Crystal & Space group & Theory & Im ε$_{inter}$ at ħω = 0.5 eV \\
\hline
Be5Ni3Pd2W5 & Pnma & ML-r2SCAN & 79 \\
Cu5Al6 & C2/m & ML-r2SCAN & 91 \\
CaAg$_{6}$Ti$_{6}$ intermetallic & Immm & ML-r2SCAN & 74 \\
yttrium nickel silicide (YNi$_{2}$Si$_{2}$) & I4/mmm & ML-r2SCAN & 51 \\
Mg$_{5}$Pt$_{4}$In intermetallic & P4/mmm & ML-r2SCAN & 79 \\
ZrPtCu & I4mm & ML-r2SCAN & 4.32 \\
Y$_{5}$ScPd$_{4}$ intermetallic & P4/mmm & ML-r2SCAN & 60 \\
TaMoRhPt intermetallic & Pmmm & ML-r2SCAN & 25.1 \\
Mn$_{3}$Ni$_{2}$RhPb$_{3}$ intermetallic & P$\bar{6}$2m & ML-r2SCAN & 55 \\
Ca2NiSn3 & Fmmm & ML-r2SCAN & 33.0 \\
Hf10Cu3Ni13Ge7 & Fd-3m & ML-r2SCAN & 58 \\
Sc$_{6}$Zn$_{5}$Sn intermetallic & Immm & ML-r2SCAN & 18.8 \\
calcium rhodium boride (CaRhB$_{3}$) & Cmmm & ML-r2SCAN & 24.4 \\
La$_{8}$IrZn$_{2}$ intermetallic & C2/m & ML-r2SCAN & 92 \\
BiMn$_{2}$ intermetallic & Fd$\bar{3}$m & ML-r2SCAN & 47 \\
Ba2CaCu2 & P4/mbm & ML-r2SCAN & 62 \\
Ca2Pd2Ag3 & C2/m & ML-r2SCAN & 61 \\
Mg$_{5}$AgNi$_{2}$ intermetallic & Cm & ML-r2SCAN & 96 \\
SmLaPdGa intermetallic & F$\bar{4}$3m & ML-r2SCAN & 51 \\
Ti3NiRh2SnAl2 & Amm2 & ML-r2SCAN & 21.4 \\
hexagonal SmNi3B2 & P6/mmm & ML-r2SCAN & 59 \\
Sr$_{8}$Cu$_{2}$Te$_{5}$Pd$_{2}$ & P4/mmm & ML-r2SCAN+rVV10 & 5.5 \\
BaPdAsSb & P4/nmm & ML-r2SCAN+rVV10 & 41.2 \\
Pt$_{9}$AuSn$_{2}$ intermetallic & P4/mmm & ML-r2SCAN & 64 \\